Output of a DFT surrogate for real and hypothetical materials (not simulated directly)

Calculations on Ge$_{60}$As$_{28}$Te$_8$Al$_4$ glass with ML-r²SCAN+D3 (remark: a learned potential made the glass) yield a predicted E$_g$ (without band tails) of 1.28 eV.
With ML-HSE06 hybrid DFT, we obtain for amorphous Si26Se74 (remark: a learned potential made the glass) a predicted E$_g$ (without band tails) of 2.79 eV.
Calculations on S$_{85}$Si$_{10}$As$_5$ glass with ML-HSE06 hybrid DFT (remark: a learned potential made the glass) yield a predicted E$_g$ (without band tails) of 3.29 eV.
Calculations on As$_{46}$Sb$_{27}$Se$_{20}$Te$_7$ glass with ML-r²SCAN+D3 (remark: a learned potential made the glass) yield a predicted E$_g$ (without band tails) of 1.16 eV.
Calculations on Se$_{52}$As$_{21}$Ga$_{17}$S$_{10}$ glass with ML-r²SCAN+D3 (remark: a learned potential made the glass) yield a predicted E$_g$ (without band tails) of 1.62 eV.
Calculations on amorphous As81Ta19 oxide with ML-r2SCAN meta-GGA (remark: a learned potential made the glass) yield a predicted band gap (tail states included) of 3.33 eV.
Calculations on amorphous Se85Ta15 oxynitride with 30% N with ML-HSE06 hybrid DFT (remark: a learned potential made the glass) yield a predicted band gap (tail states included) of 3.08 eV.
Calculations on Si$_{0.53}$Y$_{0.37}$Sc$_{0.1}$O$_{1.24}$N$_{0.35}$ glass with ML-r2SCAN meta-GGA (remark: a learned potential made the glass) yield a predicted band gap (tail states included) of 3.62 eV.